Estimates from a network trained on simulations for materials that may not exist (not calculations).

At the ML-DFT-r2SCAN level, crystalline Cu3Ni on amorphous ZrO2 with 4.5 O/nm² between them (remark: a learned potential made the glass) shows an unrelaxed work of adhesion of 2.48 J/m^2.

At the ML-DFT-r2SCAN level, Mn2ZnNi9 (P4/mmm, #123) shows a shear modulus G of 94 GPa.

According to ML-r²SCAN+rVV10 with HSE06 band edges, Pb(111) on AlF3(10−10) (rhombohedral trifluoride structure) has an electron Schottky barrier of 1.60 eV.

At the ML-DFT-r2SCAN level, the (001) surface of ZnWNF5 (P4) shows an E_surf of 0.25 J/m^2.

At the ML-PBEsol with spin–orbit coupling level, Sr2Ir (Fm-3m, #225) shows a ρ(300 K) of 47 μΩ cm.

At the ML-DFT-r2SCAN level, La2MgBe2 (P4/mbm, #127) shows a predicted energy gap of 0.00 eV.

At the ML-r²SCAN+rVV10 level, Pt3Se4 (R-3m) shows a predicted energy gap of 0.00 eV.

At the ML-DFT-r2SCAN level, YTaON2 (P-1, #2) shows a hole effective mass of 1.82 m_e.

At the ML-r²SCAN+rVV10 level, Gd4Po3S4 (R3m, #160) shows an E_f of -1.83 eV per atom.

According to ML-r²SCAN with hybrid band edges, an a-Mg0.7B0.3O1.15/4H-SiC gate stack (remark: a learned potential made the glass; this method failed a lab check) has a conduction-band offset ΔEc (Mg0.7B0.3O1.15 minus 4H-SiC) of 0.83 eV.

According to ML-DFT-r2SCAN, Mg3Al4Ge4 (Immm) has an E_f of -0.02 eV per atom.

According to ML-r²SCAN+rVV10, amorphous La44Zn25Al25Y6 oxide (remark: a learned potential made the glass) has a formation energy per atom of -3.15 eV per atom.

At the ML-r²SCAN+rVV10 level, cubic Al(111)/cubic Cu3TaSe4(110) (remark: this method failed a lab check) shows a work per unit area to separate the interface into two free surfaces of 0.84 J/m^2.

According to ML-r²SCAN, quasi-harmonic to first order, Mg2Ge4Sb2Pd4Pt9 (P4mm, #99) has an αV/3 at 300 K (r2SCAN) of 11.3 ×10⁻⁶ K⁻¹.

At the ML-r²SCAN+rVV10 level, C13H20O3 (P-1) shows a hole effective mass of 11.6 m_e.

At the ML-r²SCAN+rVV10 level, Sr6Mg6CdHg6Te15Se4 (C2/c, #15) shows a direction-averaged phonon thermal conductivity of the isotopically pure crystal at 300 K from the Boltzmann transport equation with r2SCAN of 0.36 W/m·K.

At the ML-r²SCAN+rVV10 level, monolayer MoSi2N4 on Zn(0001) shows a rigid work of separation of 0.37 J/m^2.

At the ML model of a dielectric-dependent hybrid with spin–orbit coupling level, AgSbO3/NaNb0.75Sb0.25O3 on KTaO3(001) (remark: this method failed a lab check) shows a band offset CBM(NaNb0.75Sb0.25O3) − CBM(AgSbO3) of 1.75 eV.

According to ML-DFT-HSE06, TlScW2O8 (P2/c, #13) has a predicted energy gap of 4.01 eV.

At the ML model of the study of adsorption in HSE06 (starting from r²SCAN's structures) level, the (0001) surface of Pd6In5Ga (R3) shows a hybrid-DFT (HSE06) adsorption energy for *H of -0.11 eV.

At the ML-r²SCAN+rVV10 with HSE06 band edges level, a monoclinic Nb2O5(100)/cubic Ca3PN(110) heterostructure shows a band offset VBM(Nb2O5) − VBM(Ca3PN) of -3.75 eV.

At the ML-r²SCAN+rVV10 level, the (20-1) surface plane of Lu(OH)2Cl (P21/m, #11) (from the bulk band edges) shows a valence band maximum below the vacuum level of 7.30 eV.

At the ML-DFT-PBEsol level, the (111) surface plane of Nb3Pd (Pm-3n, #223) shows an E_surf of 2.58 J/m^2.

According to ML-HSE06 with spin–orbit coupling, the In0.125Ga0.875As0.5625Sb0.4375/AlAs0.25P0.5Sb0.25 heterojunction (substrate: GaAs(110)) (remark: this method failed a lab check) has a band offset CBM(AlAs0.25P0.5Sb0.25) − CBM(In0.125Ga0.875As0.5625Sb0.4375) of -0.06 eV.

At the ML-DFT-r2SCAN level, Ca6Mg20In3 (R-3m) shows a shear modulus G of 23.3 GPa.

At the ML-r²SCAN+rVV10 level, cubic RuGe(100)/monoclinic MoO2(010) (remark: this method failed a lab check) shows a work per unit area to separate the interface into two free surfaces of 1.50 J/m^2.

According to ML-DFT-r2SCAN, RbBi3Se2S5 (I4mm) has an E_f of -0.46 eV per atom.

According to ML-DFT-r2SCAN, the (001) surface plane of W2Rh (Cmcm, #63) has a workfunction of 4.86 eV.

At the ML-DFT-r2SCAN level, the (010) surface of Sr2LuRuO6 (P21/c) shows an E_surf of 1.39 J/m^2.

According to ML-DFT-r2SCAN, CdBe3Se4 (Ibca, #73) has a static relative permittivity of 8.8.

According to ML-r²SCAN+rVV10 with HSE06 band edges, monolayer PbI2 on Pd(111) (remark: this method failed a lab check) has an electron Schottky barrier of 0.66 eV.

At the ML-r²SCAN with HSE06 band edges level, Bi on Pb's site in Pb2ZrTiO6 (P4mm) (in the growth that favours it most) (remark: further charges may be stable) shows a formation energy with the Fermi level at midgap of -0.13 eV.